Output of a DFT surrogate for possibly hypothetical materials (not simulated directly).

Ba7Zn14NiGe10Pd9 in Imm2, #44 by ML-r2SCAN meta-GGA => enthalpy of formation -0.53 eV per atom
cubic TiRu(110)/tetragonal SrS2(001) by ML-r2SCAN+rVV10 with HSE06 band edges (remark: this method failed a lab check) => n-type SBH 1.54 eV
CoO2 in P-3m1, at 300 K by ML-r2SCAN+U+rVV10 => isotopically pure κph 160 W/m-K
LuZnSi2 in Cmcm by ML-r2SCAN meta-GGA => enthalpy of formation -0.37 eV per atom
magnesium cobalt manganese fluoride MgCoMnF6 in P-31c, #163 by ML-r2SCAN+U => electron effective mass 27.2 m_e
amorphous La2O3-ZrO2-Ta2O5 (molar ratio 46.9:43.8:9.4) by ML-r2SCAN+rVV10 (remark: a learned potential made the glass) => formation energy -3.67 eV per atom
magnesium titanium sulfide MgTi4S8 in F-43m, #216, (110) facet by ML-r2SCAN+rVV10 => work function Φ 5.20 eV
amorphous Ti0.8Zr0.2O2 on AlGaAs2 by ML-r2SCAN with hybrid band edges (remark: a learned potential made the glass; this method failed a lab check) => CBO (insulator minus the semiconductor) -0.03 eV
amorphous SiO2/HfO2 interface modified by an oxide layer of 75 at.% Rb and 25 at.% Dy on a cation basis by ML-r2SCAN meta-GGA (remark: a learned potential made the glass; this method failed a lab check; the HfO2 is largely crystalline) => shift in threshold voltage -1.717 V
Zr2Pd on H-terminated diamond(001) by ML-r2SCAN with HSE06 band edges (remark: this method failed a lab check) => n-type SBH 4.37 eV
gallium titanium oxide GaTi3O6 in P1, #1 by ML-r2SCAN+U and HSE06 => static dielectric constant κ 24.1
In0.4375Ga0.5625As0.75P0.25/Hg0.5Zn0.5S0.5Se0.5 heterojunction, pseudomorphic on InP(001) by ML-HSE06 with spin–orbit coupling (remark: this method failed a lab check) => band offset VBM(first layer) − VBM(second layer) 0.56 eV
AgReBr6 in R-3 by ML-HSE06 hybrid DFT => predicted VBM–CBM gap 0.00 eV
Ca(001) on Si2N2O(110) (sinoite structure) by ML-r2SCAN+rVV10 with HSE06 band edges => n-type SBH 2.97 eV
Mg2ScCl6 in P-1 by ML-r2SCAN+rVV10 => effective mass (holes) 10.4 m_e
yttrium germanide Y6Ge5 in Fm-3m, #225 by ML-DFT (PBEsol) => electron-phonon resistivity at 300 K 184 μΩ·cm
potassium uranium oxide K2UO4 in Cmmm, #65 by ML-r2SCAN meta-GGA => high-frequency dielectric constant ε∞ (r2SCAN) 3.22
silver platinum boride Ag2Pt3B2 in C2/m, #12 by ML-r2SCAN meta-GGA => predicted VBM–CBM gap 0.00 eV
iron cobalt boride FeCo10B3 in R3m, #160, (11-20) facet by ML-r2SCAN meta-GGA => work function Φ 4.49 eV
amorphous TiO2-Ta2O5 (molar ratio 73.4:26.6) by ML-r2SCAN meta-GGA (remark: a learned potential made the glass) => low-frequency dielectric constant 24.8
Au3LiSiTe4 in P2221, #17 by ML-HSEsol => enthalpy of formation -0.25 eV per atom
plutonium germanide PuGe2 in C2/c, #15, (101) facet by ML-r2SCAN+D4 => γ_surf 0.94 J/m^2
AuCu3 on diamond(111) by ML-r2SCAN with HSE06 band edges (remark: this method failed a lab check) => n-type SBH 4.20 eV
lithium magnesium niobium oxide Li5Mg2Nb3O12 in P-42m, #111 by ML-r2SCAN meta-GGA => bulk elastic modulus 114 GPa
In2CdSiAs4 in I-42m, #121, nitrogen substitutional on arsenic by an ML model of the study of a defect (r2SCAN+rVV10, against HSE06's band edges) (remark: further charges may be stable) => E_f(defect) at EF = (EV + EC)/2 for the most favorable chemical potentials 2.83 eV
Zr3TlC in Pm-3m, (111) surface by ML-r2SCAN meta-GGA => work function Φ 4.32 eV
crystalline IrNb on top of amorphous HfSiO4 by ML-r2SCAN meta-GGA (remark: a learned potential made the glass; this method failed a lab check) => WF_eff 4.48 eV
CuCd in Fd-3m, (111) surface by ML-RPBE => DFT-RPBE CO adsorption energy -0.38 eV
cadmium beryllium chloride Cd3Be7Cl16 in Pm, #6 by ML-r2SCAN meta-GGA => high-frequency dielectric constant ε∞ (r2SCAN) 2.95
aluminum molybdenum oxide Al2Mo4O15 in P21/c, #14, hydrogen in an interstitial position by ML-DD-RSH-CAM (remark: further charges may be stable) => charge-state transition level (+1/0) referenced to the VBM 4.59 eV
Mg-Sr-Ga compound Mg2SrGa in P4/mmm, #123 by ML-r2SCAN meta-GGA => bulk elastic modulus 33.8 GPa
CrFeSiTeP2O11 in P1, Pb on Fe's site by ML-HSE06 hybrid DFT (remark: further charges may be stable) => charge-state transition level (+1/0) referenced to the VBM 0.95 eV